Approximate values from a learned model for known or invented materials (not calculations):

formula & functional & remark & interlayer separation energy [J/m^2] \\
\hline
bilayer InTeI & ML-r2SCAN+rVV10 & this method failed a lab check & 0.197 \\
bilayer TlSiTe3 & ML-r2SCAN+rVV10 & this method failed a lab check & 0.307 \\
bilayer MgSb$_{2}$F$_{12}$ & ML-r2SCAN+rVV10 & this method failed a lab check & 0.287 \\
bilayer NiBi2Se4 & ML-r2SCAN+rVV10 & this method failed a lab check & 0.330 \\
bilayer HfTe2 & ML-r2SCAN+rVV10 & this method failed a lab check & 0.310 \\
bilayer VS$_{4}$Cl & ML-r2SCAN+rVV10 & this method failed a lab check & 0.260 \\
bilayer AcAgP$_{2}$Se$_{6}$ & ML-r2SCAN+rVV10 & this method failed a lab check & 0.264 \\
bilayer CrTe2 & ML-r2SCAN+rVV10 & this method failed a lab check & 0.509 \\
bilayer HfAlTe & ML-r2SCAN+rVV10 & this method failed a lab check & 0.406 \\
bilayer SnBi2Te4 & ML-r2SCAN+rVV10 & this method failed a lab check & 0.310 \\
bilayer Ti$_{5}$P$_{2}$Te$_{4}$ & ML-r2SCAN+rVV10 & this method failed a lab check & 0.379 \\
bilayer RhTeCl & ML-r2SCAN+rVV10 & this method failed a lab check & 0.291 \\
bilayer WSSe & ML-r2SCAN+rVV10 & this method failed a lab check & 0.353 \\
bilayer V2NiSe4 & ML-r2SCAN+rVV10 & this method failed a lab check & 0.375 \\
bilayer ThSSe & ML-r2SCAN+rVV10 & this method failed a lab check & 0.351 \\
bilayer NiBr$_{2}$ & ML-r2SCAN+rVV10 & this method failed a lab check & 0.220 \\